Estimates for ideal, clean interfaces

When P4/mbm V3B2(201) on P4/mmm MnGa(001) is calculated with ML-r2SCAN+rVV10, the work of separation is 4.5 J/m².

We ran ML-r2SCAN+rVV10 on Ni(111) on ThO2(110) (fluorite structure) (remark: this method failed a lab check: a work of adhesion's change between two substrates) and found that its work of separation is 1.3 J/m².

When CoAl(110) on LiF(001) (rock salt structure) is calculated with ML-r2SCAN+rVV10 (remark: this method failed a lab check: a work of adhesion's change between two substrates), the work of separation is 0.34 J/m².

When a film of tetragonal MoSi2(101) on cubic CdS(110) is calculated with ML-r2SCAN+rVV10 (remark: this method failed a lab check: work of separation), the work of separation is 1.45 J/m².

When a film of rock-salt InTe(111) on orthorhombic NbB(001) is calculated with ML-r2SCAN+rVV10, the work of separation is 1.72 J/m².

When Pm-3m MgAg(100) on Pbam PbZrO3(001) is calculated with ML-r2SCAN+rVV10 (remark: this method failed a lab check: work of separation), the work of separation is 1.13 J/m².

We ran ML-r2SCAN+rVV10 on a film of rhombohedral PdCoO2(01-12) on tetragonal Cu2ZnGeSe4(101) (remark: this method failed a lab check: work of separation) and found that its work of separation is 1.24 J/m².

We ran ML-r2SCAN+rVV10 on Fm-3m HfB12(111) on Fm-3m Pd(111) and found that its work of separation is 4.9 J/m².

When a film of SiO2(110) (I-42d) on ferroelectric orthorhombic ZrO2(100) is calculated with ML-r2SCAN+rVV10, the work of separation is 3.07 J/m².

When a film of L10 NbIr(110) on tetragonal Sn(101) is calculated with ML-r2SCAN+rVV10, the work of separation is 3.06 J/m².

We ran ML-r2SCAN+rVV10 on I41/amd Sn(100) on Pnma IrGe(101) and found that its work of separation is 1.89 J/m².

When a film of bcc W(110) on cubic CsH(100) is calculated with ML-r2SCAN+rVV10 (remark: this method failed a lab check: work of separation), the work of separation is 0.98 J/m².

When a film of cubic NiAl(110) on orthorhombic Sc2Te3(001) is calculated with ML-r2SCAN+rVV10 (remark: this method failed a lab check: work of separation), the work of separation is 1.17 J/m².

When a film of trigonal Ni2In3(10-10) on monoclinic Sr2Ru3O10(100) is calculated with ML-r2SCAN+rVV10, the work of separation is 1.91 J/m².

When Pmmn Cu3Al(021) on Pm-3m NiAl(110) is calculated with ML-r2SCAN+rVV10, the work of separation is 3.01 J/m².

We ran ML-r2SCAN+rVV10 on a film of cubic PtSn2(110) on tetragonal SnO2(110) (remark: this method failed a lab check: work of separation) and found that its work of separation is 0.96 J/m².

We ran ML-r2SCAN+rVV10 on a film of cubic Ir3Ge7(110) on fcc Pt(110) and found that its work of separation is 3.73 J/m².

We ran ML-r2SCAN+rVV10 on a film of fcc Au(100) on rhombohedral RbNdSe2(10-14) (remark: this method failed a lab check: work of separation) and found that its work of separation is 0.87 J/m².

When a film of half-Heusler ZrCoBi(110) on cubic Xe(110) is calculated with ML-r2SCAN+rVV10, the work of separation is 0.25 J/m².

We ran ML-r2SCAN+rVV10 on a film of pyrite-type PdAs2(111) on NaTl-type LiGa(111) and found that its work of separation is 2.01 J/m².

We ran ML-r2SCAN+rVV10 on a film of monoclinic Pd5B2(201) on orthorhombic PbCl2(001) (remark: this method failed a lab check: work of separation) and found that its work of separation is 0.85 J/m².

When a film of hexagonal Ti(10-11) on orthorhombic Al4CO4(010) is calculated with ML-r2SCAN+rVV10 (remark: this method failed a lab check: work of separation), the work of separation is 1.98 J/m².

We ran ML-r2SCAN+rVV10 on a film of orthorhombic CoB(110) on tetragonal BiOCl(001) (remark: this method failed a lab check: work of separation) and found that its work of separation is 0.67 J/m².

When a film of orthorhombic PtGe2(110) on tetragonal CaHCl(001) is calculated with ML-r2SCAN+rVV10 (remark: this method failed a lab check: work of separation), the work of separation is 0.24 J/m².

When a film of CsCl-type NdZn(110) on hexagonal PbI2(0001) [4H polytype] is calculated with ML-r2SCAN+rVV10 (remark: this method failed a lab check: work of separation), the work of separation is 0.8 J/m².

We ran ML-r2SCAN+rVV10 on a film of cubic HfRu(100) on hexagonal CuS(0001) and found that its work of separation is 4.72 J/m².

When a film of orthorhombic Ag2SeO4(011) on cuprite Cu2O(110) is calculated with ML-r2SCAN+rVV10, the work of separation is 1.49 J/m².

When P42/mnm TiO2(101) on P42/mnm CoF2(100) is calculated with ML-r2SCAN+rVV10, the work of separation is 1.67 J/m².

We ran ML-r2SCAN+rVV10 on a film of rock-salt TbTe(100) on tetragonal BaS3(001) (remark: this method failed a lab check: work of separation) and found that its work of separation is 1.05 J/m².

When a film of tetragonal Sn(110) on triclinic In4Sn3O12(001) is calculated with ML-r2SCAN+rVV10 (remark: this method failed a lab check: work of separation), the work of separation is 1.43 J/m².

When a film of AlB2-type YSi2(10-10) on fluorite ThO2(110) is calculated with ML-r2SCAN+rVV10 (remark: this method failed a lab check: work of separation), the work of separation is 0.71 J/m².

We ran ML-r2SCAN+rVV10 on a film of hcp Lu(10-10) on fcc Cu(111) and found that its work of separation is 3.34 J/m².